Q: What does ML-r2SCAN+U give for ScGaCr2O6 (R3)?
A: The distance to the next valence band of its spin is 0.016 eV.